melt-quenched amorphous 60.9GeO2-14.9La2O3-24.1SrO (mol%)
functional: an ML model of a learned potential
mass density (ρ): 4.60 g/cm3

melt-quenched amorphous As30Ge18Si14Te31Se7
functional: an ML model of a learned potential
mass density (ρ): 4.66 g/cm3